ML estimates for possibly hypothetical materials (not first-principles results)

ML-r2SCAN run on Zn₄Mg₇SrO₁₂ (01-12) (P3m1) finished: ionisation energy = 4.6 eV
ML-r2SCAN+rVV10 run on non-crystalline Hf₀.₇₅B₀.₂₅OxNy (N/(N+O) = 0.49) (remark: a learned potential made the glass) finished: volumetric mass density = 8.7 g/cm3
ML-r2SCAN run on amorphous SiO₂–HfO₂ dielectric stack incorporating a layer of Sr–Dy–O with cation fractions of 75% Sr and 25% Dy (remark: a learned potential made the glass; this method failed a lab check; the HfO2 is largely crystalline) finished: Vth shift = -1.00 V
ML-r2SCAN run on Co₄MnTiSi₂ (R-3m) finished: ωp = 3.0 eV
ML-r2SCAN run on SnCo₂Fe₂ (11-20) (R-3m) finished: vacuum work function = 4.6 eV
an ML model of a dielectric-dependent hybrid+SOC run on β-Al₀.₂₅In₀.₂₅Ga₁.₅O₃/β-Al₁.₂₅In₀.₅Ga₀.₂₅O₃, strained to β-Al₀.₂₅Ga₁.₇₅O₃ (010) (remark: this method failed a lab check) finished: conduction band discontinuity ΔEc (positive if higher in the second layer) = 0.4 eV
ML-r2SCAN run on CuSc electrode on alumina (remark: a learned potential made the glass) finished: work of separation W_sep without relaxation = 3.6 J m⁻²
ML-HSE06 run on TiTl₄O₄ (I-42m) finished: low-frequency dielectric constant = 22